Approximate values from a learned model for known or invented materials

- CdTe/Zn0.3125Mg0.6875Te on CdS0.5Te0.5(001): ML-HSE06 with spin–orbit coupling (remark: this method failed a lab check) valence band offset E_v(CdTe) − E_v(Zn0.3125Mg0.6875Te) 0.59 eV
- Ga3Ac3Ca2O13 (space group #146): ML-r²SCAN estimated energy gap 2.66 eV
- largely disordered Zr3Cr/a-Al2O3 interface: ML-r²SCAN (remark: a learned potential made the glass) work per unit area to separate the interface without relaxation 4.00 J/m2
- crystalline YTiN2/a-HfSiO4 interface: ML-r²SCAN (remark: a learned potential made the glass) work per unit area to separate the interface without relaxation 1.62 J/m2